Estimates, from a fitted model

Table. ML-estimated average volume per atom [Å^3].
LaCo1.98As1.8B0.2 = 16.6
TiH6C2NCl3O = 13.5
Ge2K2Se8Zn3 = 27
NdSH3SeO7 = 12.0
Pr6O4N3Cl [#62] = 17.7
Nd1.9Ce0.1CuO4 = 13.3
LiCrPO6 = 12.2
Cu3Co4Pb2O11 [#13] = 11.0